Machine-learning estimates, not calculations

Compound; Space group; System; Functional; Remark; Result
α-quartz SiO2; P3_221; Ba_Si–Hf_Si center; surrogate HSE06; -; binding energy (positive = bound) for Ba_Si[-1] + Hf_Si[0] -> (Ba_Si–Hf_Si)[-1] 0.65 eV
monoclinic ZrO2; -; F_O–Li_i center; ML-HSE06; -; binding energy (positive = bound) for F_O[+1] + Li_i[0] -> (F_O–Li_i)[+1] 0.11 eV
SiC; P6_3mc; Co interstitial migration, 4H, triply positive; ML-HSE06; -; migration barrier 3.24 eV
cubic Y2O3; Ia-3; Sc_Y–Sn_Y center; ML-HSE06; -; binding energy (positive = bound) for Sc_Y[-1] + Sn_Y[-2] -> (Sc_Y–Sn_Y)[-3] 0.1 eV
monoclinic HfO2; P21/c; Al on Hf's site next to Li on Hf's site; ML-estimated HSE06; shallow levels aren't counted; transition level ε(0/+1) measured from the VBM 0.55 eV
β-Ga2O3; C2/m; Be_Ga–Mo_Ga center; surrogate HSE06; -; binding energy (positive = bound) for Be_Ga[-1] + Mo_Ga[0] -> (Be_Ga–Mo_Ga)[-1] 0.09 eV
α-Al2O3; R-3c; As_O–V_O center; ML-predicted HSE06; shallow levels aren't counted; transition level ε(-2/-1) measured from the VBM 7.84 eV
Ge; -; Mg interstitial migration, net charge 0; ML-r2SCAN; -; migration barrier 1.14 eV
Si; -; Be_Si–Fe_i center; surrogate HSE06; shallow levels aren't counted; transition level ε(-1/0) measured from the VBM 0.36 eV
GaN; -; Ge_Ga–Ni_i center; ML-HSE06; shallow levels aren't counted; transition level ε(+1/+2) measured from the VBM 1.23 eV
diamond (carbon); -; Mn-vacancy complex; ML-estimated HSE06; -; binding energy (positive = bound) for neutral pair from neutral constituents 9.39 eV
rutile TiO2; P42/mnm; Si on Ti's site next to a vacancy of O; ML-HSE06; shallow levels aren't counted; transition level ε(+1/+2) measured from the VBM 3.29 eV